These calculated values have been blurred a little, so none is exact

{"formula": "bulk 2H-WS2", "case": "Ti atom at an interstitial site with charge +2, unpaired electrons: 2", "xc": "approximate r2SCAN", "remark": "r2SCAN's barrier changed by -0.15 eV from the smaller supercell to the larger, so it may not be converged in the cell's size", "migration energy (within the (0 0 1) plane) [eV]": 1.22}
{"formula": "hexagonal BN", "sg": "#194", "case": "interstitial vanadium diffusion, charge state +2, unpaired electrons: 3", "xc": "approximate HSE06", "(0 0 1) in-plane migration barrier [eV]": 2.03}